{"formula": "Nb12PtAu3", "sg": "Pmmm", "xc": "ML-r2SCAN meta-GGA", "ε_2 at 633 nm": 33.5}
{"formula": "C6 Hf1 Ta11", "sg": "P31m", "xc": "ML-r2SCAN meta-GGA", "ε_2 at 633 nm": 21.0}
{"formula": "Zr6AlAs2Te3", "sg": "C2/m", "xc": "ML-r2SCAN meta-GGA", "ε_2 at 633 nm": 14.0}
{"formula": "Ag6 Au1 Pt1", "sg": "P4/mmm", "xc": "ML-r2SCAN meta-GGA", "ε_2 at 633 nm": 9.2}
{"formula": "Co2 La1 Mn3", "sg": "Amm2", "xc": "ML-r2SCAN meta-GGA", "ε_2 at 633 nm": 23.7}
{"formula": "Ca2 Ge1 Si1", "sg": "Amm2", "xc": "ML-r2SCAN meta-GGA", "ε_2 at 633 nm": 7.9}
{"formula": "Co1 P1", "sg": "P6_3/mmc", "xc": "ML-r2SCAN meta-GGA", "ε_2 at 633 nm": 16.4}
{"formula": "Ca4Ir7Si6", "sg": "Im-3m", "xc": "ML-r2SCAN meta-GGA", "ε_2 at 633 nm": 14.9}
{"formula": "Al1 Pt5 Sc6", "sg": "Cmmm", "xc": "ML-r2SCAN meta-GGA", "ε_2 at 633 nm": 8.0}
{"formula": "Au10 Lu2 Ru15 Sc3", "sg": "P321", "xc": "ML-r2SCAN meta-GGA", "ε_2 at 633 nm": 28.6}
{"formula": "Co4 Ni1 Pt1", "sg": "Pmmm", "xc": "ML-r2SCAN meta-GGA", "ε_2 at 633 nm": 24.5}
{"formula": "LaAg3Y", "sg": "Cm", "xc": "ML-r2SCAN meta-GGA", "ε_2 at 633 nm": 13.0}
{"formula": "Ag1 Ca1 Ga1 Mg2 Sr1", "sg": "P-4m2", "xc": "ML-r2SCAN meta-GGA", "ε_2 at 633 nm": 11.2}
{"formula": "Hf3 Mg8 Sc1 Zr8", "sg": "I4/mmm", "xc": "ML-r2SCAN meta-GGA", "ε_2 at 633 nm": 22.4}
{"formula": "Al12 Mn1 Sm2 Sr2", "sg": "P4/n", "xc": "ML-r2SCAN meta-GGA", "ε_2 at 633 nm": 27.0}
{"formula": "Al1 Rh3 Zr3", "sg": "Cmcm", "xc": "ML-r2SCAN meta-GGA", "ε_2 at 633 nm": 19.5}